Approximate values from a learned model for real and hypothetical materials (not simulated directly):

Calculations on the Ge0.65625Si0.34375/Cd0.875Zn0.125S heterojunction (substrate: Si(001)) with ML-HSE06 + SOC (remark: this method failed a lab check) yield a valence band offset ΔEv (positive if lower in Zn0.125Cd0.875S) of 1.62 eV.

With ML-HSE06 + SOC, we obtain for the Ga0.6875In0.3125As/Ga0.3125Al0.6875Sb heterojunction (substrate: In0.75Al0.25As(001)) (remark: this method failed a lab check) a valence band offset ΔEv (positive if lower in Al0.6875Ga0.3125Sb) of -0.30 eV.

With ML-HSE06 + SOC, we obtain for In0.375Ga0.625As0.8125Sb0.1875/In0.75Al0.25P on ZnTe(001) (remark: this method failed a lab check) a valence band offset ΔEv (positive if lower in In0.75Al0.25P) of 0.61 eV.

Calculations on GaAs0.875P0.125/GaAs on GaP0.8125Sb0.1875(110) with ML-HSE06 + SOC (remark: this method failed a lab check) yield a valence band offset ΔEv (positive if lower in GaAs) of -0.08 eV.

Calculations on the Al0.5625Ga0.4375As0.375Sb0.625/AlP0.1875As0.8125 heterojunction (substrate: InP(110)) with ML-HSE06 + SOC (remark: this method failed a lab check) yield a valence band offset ΔEv (positive if lower in AlAs0.8125P0.1875) of 0.80 eV.

With ML-HSE06 + SOC, we obtain for the AlAs0.4375P0.5625/Al0.375In0.625As heterojunction (substrate: InAs(001)) (remark: this method failed a lab check) a valence band offset ΔEv (positive if lower in In0.625Al0.375As) of -0.14 eV.

With ML-HSE06 + SOC, we obtain for the In0.375Ga0.625As0.0625Sb0.9375/InAs0.125P0.5625Sb0.3125 heterojunction (substrate: In0.6Ga0.4As(001)) (remark: this method failed a lab check) a valence band offset ΔEv (positive if lower in InAs0.125P0.5625Sb0.3125) of 0.61 eV.

With ML-HSE06 + SOC, we obtain for the Mg0.125Cd0.25Zn0.625O/GaN heterojunction (substrate: Cd0.0625Zn0.9375O(0001)) (remark: this method failed a lab check) a valence band offset ΔEv (positive if lower in GaN) of -0.02 eV.

Calculations on the GaSb0.6875As0.3125/Cd0.8125Zn0.1875Se heterojunction (substrate: In0.125Al0.875As(001)) with ML-HSE06 + SOC (remark: this method failed a lab check) yield a valence band offset ΔEv (positive if lower in Zn0.1875Cd0.8125Se) of 1.43 eV.

Calculations on In0.9375Ga0.0625As0.9375Sb0.0625/GaP on InAs(001) with ML-HSE06 + SOC (remark: this method failed a lab check) yield a valence band offset ΔEv (positive if lower in GaP) of -0.06 eV.

Calculations on the InP/Al0.75Ga0.25As0.5Sb0.5 heterojunction (substrate: In0.5Ga0.5As(001)) with ML-HSE06 + SOC (remark: this method failed a lab check) yield a valence band offset ΔEv (positive if lower in Al0.75Ga0.25As0.5Sb0.5) of -0.53 eV.

With ML-HSE06 + SOC, we obtain for the MgTe0.875Se0.125/Cd0.9375Hg0.0625Te heterojunction (substrate: CdTe(110)) (remark: this method failed a lab check) a valence band offset ΔEv (positive if lower in Hg0.0625Cd0.9375Te) of -0.72 eV.

Calculations on GaAs0.75P0.25/In0.4375Ga0.5625As0.0625P0.9375 on GaAs(001) with ML-HSE06 + SOC (remark: this method failed a lab check) yield a valence band offset ΔEv (positive if lower in In0.4375Ga0.5625As0.0625P0.9375) of 0.34 eV.

Calculations on the Ge0.875Si0.125/Si0.6875Ge0.21875Sn0.09375 heterojunction (substrate: GaAs(001)) with ML-HSE06 + SOC (remark: this method failed a lab check) yield a valence band offset ΔEv (positive if lower in Si0.6875Ge0.21875Sn0.09375) of 0.29 eV.

Calculations on Al0.75Ga0.25P/GaAs on AlAs(001) with ML-HSE06 + SOC (remark: this method failed a lab check) yield a valence band offset ΔEv (positive if lower in GaAs) of -0.74 eV.

Calculations on the In0.75Ga0.25As0.75Sb0.25/In0.0625Al0.9375As0.125Sb0.875 heterojunction (substrate: InP(001)) with ML-HSE06 + SOC (remark: this method failed a lab check) yield a valence band offset ΔEv (positive if lower in In0.0625Al0.9375As0.125Sb0.875) of 0.00 eV.